Machine-learning estimates, not calculations

I4/mcm Ta2Ni(101) covered by R-3 Pd20Te7(01-12); surrogate r²SCAN+rVV10; work of separation (WoS) 4.12 J m-2
F-43m BP(100) covered by P4_2/mnm GeO2(100); surrogate r²SCAN+rVV10; work of separation (WoS) 2.79 J m-2
Fm-3m HfC(100) covered by I4/mcm Ta2Ni(110); surrogate r²SCAN+rVV10; work of separation (WoS) 3.62 J m-2
P-4m2 HgCdTe2(112) [zincblende (110)] covered by P2_13 RuSi(110); surrogate r²SCAN+rVV10; work of separation (WoS) 1.52 J m-2
Pm-3n Nb3Pt(100) covered by Im-3m Fe(100); surrogate r²SCAN+rVV10; work of separation (WoS) 4.15 J m-2
Pnnm RuSb2(110) covered by P4_2/mnm ZnSb2O6(100); surrogate r²SCAN+rVV10; work of separation (WoS) 0.76 J m-2
I4/mcm CoSn2(100) covered by Pm-3m TiIr3(111); surrogate r²SCAN+rVV10; work of separation (WoS) 2.74 J m-2
P63/mmc Er(0001) on R-3m Sr2NBr(10-14); surrogate r²SCAN+rVV10 (remark: this method failed a lab check: work of separation); work of separation (WoS) 1.12 J m-2
I4_1/a SrZnF4(001) covered by Ia-3 Pr2O3(100); surrogate r²SCAN+rVV10; work of separation (WoS) 1.06 J m-2
Pnma IrGe(101) covered by Cmcm Nb2B3(010); surrogate r²SCAN+rVV10; work of separation (WoS) 4.29 J m-2
P6/mmm YB2(11-20) covered by Pm-3m TiTc(100); surrogate r²SCAN+rVV10; work of separation (WoS) 4.35 J m-2
Fm-3m LiH(100) covered by Pm-3m ScPd3(111); surrogate r²SCAN+rVV10 (remark: this method failed a lab check: work of separation); work of separation (WoS) 1.18 J m-2
Fd-3m Ge(110) covered by Pm-3m LaCd(100); surrogate r²SCAN+rVV10 (remark: this method failed a lab check: work of separation); work of separation (WoS) 2.73 J m-2
P4/nmm SrTiN2(001) covered by Pm-3m Pd3Sn(110); surrogate r²SCAN+rVV10 (remark: this method failed a lab check: work of separation); work of separation (WoS) 1.95 J m-2
P6_3/mmc LiNbO2(0001) covered by I-42d AgGaSe2(103); surrogate r²SCAN+rVV10; work of separation (WoS) 0.76 J m-2
P4_2/nmc ZrO2(001) covered by I4/mmm NbPd3(001); surrogate r²SCAN+rVV10 (remark: this method failed a lab check: work of separation); work of separation (WoS) 2.24 J m-2
R-3m PtCoO2(0001) on F-43m GaAs(100); surrogate r²SCAN+rVV10 (remark: this method failed a lab check: work of separation); work of separation (WoS) 4.09 J m-2
Pm-3n V3Ge(100) covered by P4_12_12 Ti5Si4(001); surrogate r²SCAN+rVV10; work of separation (WoS) 4.61 J m-2
P6/mmm NbAu2(10-10) covered by Im-3m Cr(110); surrogate r²SCAN+rVV10; work of separation (WoS) 4.27 J m-2
P63/mmc Zr(10-11) on P-3m1 Sb2Te(0001); surrogate r²SCAN+rVV10; work of separation (WoS) 2.46 J m-2
P6_3/mcm Hf5Al3N(10-10) covered by P-3m1 Ti2O(0001); surrogate r²SCAN+rVV10; work of separation (WoS) 4.02 J m-2
R-3c Ga2O3(10-11) on P-421m BaTe3(100); surrogate r²SCAN+rVV10; work of separation (WoS) 0.93 J m-2
R-3c GaBO3(10-11) covered by Pm-3m LuPd(100); surrogate r²SCAN+rVV10 (remark: this method failed a lab check: work of separation); work of separation (WoS) 2.8 J m-2
CoAl(110) on rutile-type SiO2(100); surrogate r²SCAN+rVV10 (remark: this method failed a lab check: a work of adhesion's change between two substrates); interfacial cleavage energy 0.44 J m-2